Formula; Space group; System; Functional; Remark; Result
AuB₂; Fddd, No. 70; -; ML-r²SCAN; -; bulk modulus 180 GPa
Cr₈Ti; Pm3̄, No. 200; -; ML-r²SCAN; -; formation energy 0.12 eV/atom
InP/In0.125Ga0.875As0.3125P0.6875 on GaAs(001); -; -; ML-HSE06+SOC; this method failed a lab check; hole barrier from the first layer into the second -0.06 eV
La₁₇YIn₆O₃₆; P1, No. 1; (102̄) face; ML-r²SCAN; -; surface energy 0.97 J/m2